AlSi2C2N [#156], B_C defect | ML-r2SCAN, against HSE06's band edges | defect's deepest level, from the nearer band edge 1.00 eV
InGaSb2 [P-4m2], Ti on In's site | ML-r2SCAN+rVV10, against HSE06's band edges | defect's deepest level, from the nearer band edge 0.142 eV
Al3Bi3Mo2SeO18 [C2/c], Ge on O's site | ML-r2SCAN, against HSE06's band edges | defect's deepest level, from the nearer band edge 1.41 eV
MgSrSi2As4 [#82], Cu_i defect | ML-r2SCAN, against HSE06's band edges | defect's deepest level, from the nearer band edge 0.276 eV
Ag3Cu3Si2S8 [P1], B on Ag's site | ML-r2SCAN, against HSE06's band edges | defect's deepest level, from the nearer band edge 0.72 eV
Y2TiO5 [Pnma], interstitial Co | ML-r2SCAN, against HSE06's band edges | defect's deepest level, from the nearer band edge 2.50 eV
Tl2Ta4O11 [#167], N_O defect | ML-r2SCAN, against HSE06's band edges | defect's deepest level, from the nearer band edge 0.99 eV
Mg2SiO4 [C2/c], Li on Mg's site | ML-r2SCAN, against HSE06's band edges | defect's deepest level, from the nearer band edge 1.92 eV
Cs7RbMn4Se8 [R3], Ag on Cs's site | ML-r2SCAN+rVV10, against HSE06's band edges | defect's deepest level, from the nearer band edge 0.71 eV
Sb2O5 [#11], Hf_Sb defect | ML-r2SCAN+rVV10, against HSE06's band edges | defect's deepest level, from the nearer band edge 0.99 eV
FeGeSi30 [#1], N_i defect | ML-r2SCAN, against HSE06's band edges | defect's deepest level, from the nearer band edge 0.457 eV
LTA-type zeolite SiO2, H_i defect | ML-r2SCAN, against HSE06's band edges | defect's deepest level, from the nearer band edge 2.61 eV
ScAlO3 [#161], N_i defect | ML-r2SCAN, against HSE06's band edges | defect's deepest level, from the nearer band edge 2.91 eV
Li2BaGeTeS3 [Cm], W on Li's site | ML-r2SCAN, against HSE06's band edges | defect's deepest level, from the nearer band edge 0.92 eV
InAlN2 [#26], Cu_i defect | ML-r2SCAN, against HSE06's band edges | defect's deepest level, from the nearer band edge 0.344 eV
Zn2SnSiN4 [Pna21], Cr on Si's site | ML-r2SCAN+rVV10, against HSE06's band edges | defect's deepest level, from the nearer band edge 1.00 eV
rock-salt AlN, C_N defect | ML-r2SCAN, against HSE06's band edges | defect's deepest level, from the nearer band edge 1.07 eV
BaF2 [#62], Cu_i defect | ML-r2SCAN, against HSE06's band edges | defect's deepest level, from the nearer band edge 3.28 eV
Nb2TeS3I4 [#8], O_i defect | ML-r2SCAN+rVV10, against HSE06's band edges | defect's deepest level, from the nearer band edge 0.61 eV
SrBe4SnO7 [F-43m], S on O's site | ML-r2SCAN, against HSE06's band edges | defect's deepest level, from the nearer band edge 1.36 eV
CaGeOC [#29], Cu_i defect | ML-r2SCAN, against HSE06's band edges | defect's deepest level, from the nearer band edge 0.67 eV
MgBeGe2P4 [I-4m2], Ni on Ge's site | ML-r2SCAN, against HSE06's band edges | defect's deepest level, from the nearer band edge 0.454 eV
Na8Sr3Cd9Te4S12 [#7], Tl_Cd defect | ML-r2SCAN+rVV10, against HSE06's band edges | defect's deepest level, from the nearer band edge 0.92 eV
MgCdSe2 [#115], Au_Cd defect | ML-r2SCAN+rVV10, against HSE06's band edges | defect's deepest level, from the nearer band edge 1.19 eV
SrMgO2 [#152], H_i defect | ML-r2SCAN, against HSE06's band edges | defect's deepest level, from the nearer band edge 1.69 eV
Sc4SiO8 [#12], Cl_i defect | ML-r2SCAN, against HSE06's band edges | defect's deepest level, from the nearer band edge 1.94 eV
Sb16Se21S3 [P-1], interstitial Ni | ML-r2SCAN+rVV10, against HSE06's band edges | defect's deepest level, from the nearer band edge 0.60 eV
Sc6Ti2Ge4O21 [#15], Zn_Ti defect | ML-r2SCAN, against HSE06's band edges | defect's deepest level, from the nearer band edge 1.55 eV
anti-Ruddlesden–Popper Ca4Bi2O, H_i defect | ML-r2SCAN+rVV10, against HSE06's band edges | defect's deepest level, from the nearer band edge 0.344 eV
HgZnSi2P4 [I-4], Na on Zn's site | ML-r2SCAN, against HSE06's band edges | defect's deepest level, from the nearer band edge 0.268 eV
In3IrO6 [#148], H_i defect | ML-r2SCAN, against HSE06's band edges | defect's deepest level, from the nearer band edge 0.268 eV
Mg3(PO4)2-III, Vac_O defect | ML-r2SCAN, against HSE06's band edges | defect's deepest level, from the nearer band edge 2.81 eV